ML-r²SCAN, against HSE06's band edges predicts that Li(i) in Be2GeSiN4 (space group Pmn21, orthorhombic) has a depth of the defect's deepest level from the nearer band edge of 0.81 eV.
ML-r²SCAN, against HSE06's band edges predicts that Li(i) in magnesium carbonate (MgCO3) (space group R-3c, rhombohedral) has a depth of the defect's deepest level from the nearer band edge of 2.12 eV.
ML-r²SCAN+rVV10, against HSE06's band edges predicts that Zn(i) in bismuth selenide bromide (BiSeBr) (space group Pmmn, orthorhombic) has a depth of the defect's deepest level from the nearer band edge of 0.447 eV.
ML-r²SCAN+rVV10, against HSE06's band edges predicts that Hf(Bi) in bismuth disulfide (BiS2) (space group C2/m, monoclinic) has a depth of the defect's deepest level from the nearer band edge of 0.451 eV.